Calculated results with some random noise added

According to approximate r2SCAN, migration of interstitial nickel in HfO2 (Pca21) (polar orthorhombic, charge +2, unpaired electrons: 2) has a migration enthalpy (along [0 0 1]) of 1.95 eV.